Within ML-r2SCAN+rVV10, a film of TaO₂(100) on CrSb(0001), coincidence cell 2 (remark: this method failed a lab check) is found to have a work of separation of 1.7 J/m². Within ML-r2SCAN+rVV10, a film of Cu₃Au(100) on InGaAs₂(100) [zincblende (110)] (remark: this method failed a lab check) is found to have a work of separation of 1.9 J/m². Within ML-DFT (r2SCAN), ErMoO₄Cl [P6₃/mmc] (remark: without LO-TO splitting) is found to have a highest zone-center phonon frequency of 1003 cm-1. Within ML-r2SCAN with hybrid band edges, the interface between a-Si₀.₉In₀.₁O₀.₄₃N₁.₀₁ and GaN (remark: a learned potential made the glass; this method failed a lab check) is found to have an electron barrier of 1.7 eV. Within ML-DFT (r2SCAN), the ScNi₆Ge₄(0001) surface [R3̄m] is found to have a surface energy of 1.1 J/m2. Ba2SrTi3O9 [Cmm2] was studied in ML-DFT (r2SCAN), where its mean electron effective mass equals 0.8 m_e. Ba0.5Pb0.5Zr0.25Ti0.75O3/SrZrO3 on KNbO3(001) was studied in an ML model of a dielectric-dependent hybrid + SOC (remark: this method failed a lab check), where its electron barrier from the first layer into the second equals 2.0 eV. F on Se's site in Zn2SeS [P-4m2] (in the growth that favours it most) was studied in ML-r2SCAN with HSE06 band edges (remark: further charges may be stable), where its formation energy with Fermi level in mid gap equals 1.0 eV. Within ML-DFT (PBEsol), the Ca₂In(1 0 1) surface [Pnma] is found to have a work function of 3.2 eV. a-Ge₃₈Sb₆Se₂₁S₃₅ was studied in ML-r2SCAN+rVV10 (remark: a learned potential made the glass), where its density equals 4.0 g/cm³. Within ML-r2SCAN+rVV10 with HSE06 band edges, Fm-3m Pb(100) on C2/m As2Te3(001) (remark: this method failed a lab check) is found to have an electron barrier of 0.2 eV. Within ML-DFT (r2SCAN), Cu₂Ti₈O₂₁ [C2/m] is found to have a mean linear thermal expansion at 300 K of 6 ppm/K. Within ML-r2SCAN+rVV10, a-Si₀.₆₂Y₀.₃₈O₁.₀₄₁N₀.₅₁₃ (remark: a learned potential made the glass) is found to have a density of 3.8 g/cm³. Within ML-r2SCAN+U, Ba₃Al₂MoO₈ [P3̄m1] is found to have a mean electron effective mass of 4 m_e. Rb₃KLi₂Fe₂F₁₂ [Pn3̄m] was studied in ML-hybrid DFT (HSE06), where its estimated band gap equals 5.1 eV. a-Al₀.₆₈B₀.₃₂O₁.₁₁N₀.₂₆ was studied in ML-DFT (r2SCAN) (remark: a learned potential made the glass), where its static dielectric constant equals 7.4.